Approximate values from a learned model for possibly hypothetical materials:

Calculations on interstitial N in Al2BN3 (C2) with ML-DD-RSH-CAM (remark: further charges may be stable) yield a (+1/0) CTL above the VBM of 1.97 eV.

With ML-r2SCAN with HSE06 band edges, we obtain for the Ce_Sr defect in Sr₃WN₄ (Pmn2₁) (remark: further charges may be stable) a (+1/0) CTL above the VBM of 2.74 eV.

With ML-r2SCAN+rVV10 with HSE06 band edges, we obtain for the Cd_Te defect in CdMoTeO₆ (P4̄2₁m) (remark: further charges may be stable) a (+1/0) CTL above the VBM of 1.47 eV.

With ML-r2SCAN+rVV10 with HSE06 band edges, we obtain for the S_Ga defect in Li₃Ga₃SnSe₂S₆ (I4̄2d) (remark: further charges may be stable) a (+1/0) CTL above the VBM of 1.13 eV.

Calculations on the Ni_Li defect in K₂Li₄Zn₂O₅ (P4₂/mnm) with ML-HSE06 hybrid DFT (remark: further charges may be stable) yield a (+1/0) CTL above the VBM of 2.62 eV.

Calculations on Dy on Ac's site in AcY7O12 (C2/c) with ML-DD-RSH-CAM (remark: further charges may be stable; 4f levels left out) yield a (+1/0) CTL above the VBM of 1.41 eV.

Calculations on the Si_Al defect in ordered In₀.₅Al₀.₅Sb (R3m) with ML-DD-RSH-CAM (remark: further charges may be stable) yield a (+1/0) CTL above the VBM of 1.14 eV.

With ML-HSE06 hybrid DFT, we obtain for the V_H defect in K₂SiO₂(OH)₂·4H₂O (P1̄) (remark: further charges may be stable) a (+1/0) CTL above the VBM of 1.40 eV.

With ML-r2SCAN with HSE06 band edges, we obtain for the V_Ti defect in ZrTi₃SnO₁₀ (C2/c) (remark: further charges may be stable) a (+1/0) CTL above the VBM of 1.26 eV.

With ML-HSE06 hybrid DFT, we obtain for Zr on La's site in La3ZnAlS7 (P63) (remark: further charges may be stable) a (+1/0) CTL above the VBM of 2.27 eV.

Calculations on La on Ba's site in Li2Ba3Zr(PO4)4 (P3) with ML-r2SCAN with HSE06 band edges (remark: further charges may be stable) yield a (+1/0) CTL above the VBM of 4.88 eV.

With ML-HSE06 hybrid DFT, we obtain for the Cd_Se defect in Mg₂CdSe₃ (Cc) (remark: further charges may be stable) a (+1/0) CTL above the VBM of 1.99 eV.

With ML-r2SCAN with HSE06 band edges, we obtain for Mo on Sr's site in Sr3MoN4 (Pmn21) (remark: further charges may be stable) a (+1/0) CTL above the VBM of 2.67 eV.

With ML-r2SCAN with HSE06 band edges, we obtain for the Vac_S defect in MgV₂Mo₂S₈ (I4̄c2) (remark: further charges may be stable) a (+1/0) CTL above the VBM of 0.83 eV.

Calculations on the Hᵢ defect in Sr₅CaO₆ (P6₃cm) with ML-HSE06 hybrid DFT (remark: further charges may be stable) yield a (+1/0) CTL above the VBM of 3.43 eV.

Calculations on Zr on La's site in LaBO3 (P21/m) with ML-HSE06 hybrid DFT (remark: further charges may be stable) yield a (+1/0) CTL above the VBM of 4.92 eV.

Calculations on the Cu_Ge defect in ordered Ge₀.₅Si₀.₅S₂ (I4̄) with ML-r2SCAN with HSE06 band edges (remark: further charges may be stable) yield a (+1/0) CTL above the VBM of 0.69 eV.

Calculations on the Sb_Sn defect in Cu₂CdSnSe₂S₂ (Fmm2) with ML-HSE06 hybrid DFT (remark: further charges may be stable) yield a (+1/0) CTL above the VBM of 0.67 eV.

Calculations on the Sb_Sc defect in YMg₃Sc₂Zn₆N₉ (R3̄) with ML-HSE06 hybrid DFT (remark: further charges may be stable) yield a (+1/0) CTL above the VBM of 1.80 eV.

With ML-HSE06 hybrid DFT, we obtain for the Ge_B defect in Ag₃BO₃ (R3̄c) (remark: further charges may be stable) a (+1/0) CTL above the VBM of 1.01 eV.

Calculations on Lu on Sr's site in SrLu2S4 (Fddd) with ML-DD-RSH-CAM (remark: further charges may be stable) yield a (+1/0) CTL above the VBM of 3.26 eV.

With ML-r2SCAN+rVV10 with HSE06 band edges, we obtain for the P_S defect in CdBe₂S₃ (Cmmm) (remark: further charges may be stable) a (+1/0) CTL above the VBM of 0.73 eV.

Calculations on the F_O defect in low-BaSi₂O₅ with ML-HSE06 hybrid DFT (remark: further charges may be stable) yield a (+1/0) CTL above the VBM of 5.25 eV.